Surrogate-model predictions

Compound	System	Method	Migration barrier [eV]
4H-SiC	migration of the Mg_C–V_C pair, q = -3	surrogate r2SCAN	3.92